Predictions of a model fitted to DFT for materials that may not exist (not calculations)

Sn in dilute solid solution in rhombohedral Sb (space group R-3m) was studied in ML-r²SCAN+rVV10, where its solution energy relative to the elemental solute equals 0.05 eV.
Within ML-r2SCAN meta-GGA, tetragonal LaPd16Sn16Y7 (space group I4/mmm) is found to have an intrinsic resistivity at 300 K of 45.3 micro-ohm cm.
Si0.87La0.1Ta0.03O1.381N0.389 glass was studied in ML-HSE06 hybrid DFT (remark: a learned potential made the glass), where its estimated E_gap (incl. tail states) equals 4.40 eV.
Within ML-r²SCAN+rVV10 with HSE06 band edges, 1L MoSe2 supported on Pt3Sn(111) (remark: this method failed a lab check) is found to have a Schottky barrier Φn of 0.82 eV.
The (10-12) surface of AgPdV2S4 (space group P-3m1) was studied in ML-r2SCAN meta-GGA, where its work function Φ equals 5.09 eV.
Within ML-r2SCAN meta-GGA, orthorhombic Br2FSc (space group Immm) is found to have an estimated electronic band gap of 3.09 eV.
monoclinic AgAuCu2 (space group Cm) was studied in ML-r2SCAN meta-GGA, where its bulk modulus B equals 140 GPa.
(SnO2)0.57(HfO2)0.29(ZrO2)0.14 glass was studied in ML-r²SCAN with HSE06's shift (remark: a learned potential made the glass; this method failed a lab check), where its estimated optical band gap Eg from the Tauc plot equals 3.49 eV.
Within ML-r2SCAN meta-GGA, the (110) surface of Au4Si5S8 (space group I-4) is found to have an ionisation energy of 5.85 eV.
Mg migration by the vacancy mechanism in Mg2Ti7O16 (space group R-3) (charge: 2, path: the easiest) was studied in ML-r²SCAN on a learned potential's paths, where its migration barrier equals 1.19 eV.
the interface of Hg0.3125Zn0.375Cd0.3125Se with Al0.125Ga0.875As0.1875Sb0.8125 on GaSb(001) was studied in ML-HSE06+SOC (remark: this method failed a lab check), where its conduction band step from Hg0.3125Zn0.375Cd0.3125Se to Al0.125Ga0.875As0.1875Sb0.8125 equals 0.69 eV.
Within ML-r²SCAN+rVV10 with HSE06 band edges, YPtSb(110) on a Sr3GeO(100) substrate is found to have a valence band step from Sr3GeO to YPtSb of 0.16 eV.
Within ML-r2SCAN meta-GGA, crystalline W3Ti on a HfO2 substrate, with 2 O/nm² at the interface (remark: a learned potential made the glass; this method failed a lab check) is found to have an effective gate work function φm,eff of 3.93 eV.
Tb2CaMnO6 (space group P-1) was studied in ML-r²SCAN+U, where its CBM effective mass equals 2.24 m₀.
non-crystalline Si28.1Hf13.2O11.2N47.6 was studied in ML-r²SCAN with HSE06's shift (remark: a learned potential made the glass; this method failed a lab check), where its estimated optical band gap Eg from the Tauc plot equals 3.71 eV.
a triclinic Dy3Ga3Zn2(2-10) slab (space group P1) was studied in ML-r2SCAN meta-GGA, where its work function Φ equals 3.78 eV.
an orthorhombic Fe13Ge3(122) slab (space group Amm2) was studied in ML-r2SCAN meta-GGA, where its work function Φ equals 4.52 eV.
Within ML-r2SCAN meta-GGA, tetragonal O24Ra3Sr5Ti8 (space group P4/mmm) is found to have a CBM effective mass of 0.69 m₀.
Within ML-HSE06+SOC, the interface of Zn0.0625Mg0.9375S0.75Se0.25 with Ge on GaAs(001) (remark: this method failed a lab check) is found to have a conduction band step from Zn0.0625Mg0.9375S0.75Se0.25 to Ge of -0.39 eV.
monolayer BiOI on Au(111) was studied in ML-r²SCAN+rVV10 with HSE06 band edges (remark: this method failed a lab check), where its Schottky barrier Φn equals -0.23 eV.
the interface of Si1−xGex (x = 0.875) with ZnS1−xSex (x = 0.8125) on Ge(110) was studied in ML-HSE06+SOC (remark: this method failed a lab check), where its conduction band step from Si0.125Ge0.875 to ZnS0.1875Se0.8125 equals 0.01 eV.
Bi3Fe on a ZrO2 substrate was studied in ML-r2SCAN meta-GGA (remark: a learned potential made the glass; this method failed a lab check), where its effective gate work function φm,eff equals 4.36 eV.
Within ML-r2SCAN meta-GGA, a monoclinic Rb2Sc8Se13(20-1) slab (space group C2/m) is found to have an ionisation energy of 4.48 eV.
Within ML-HSE06+SOC, the interface of Ge with AlAs1−xPx (x = 0.5) on GaAs(001) (remark: this method failed a lab check) is found to have a conduction band step from Ge to AlAs0.5P0.5 of -0.24 eV.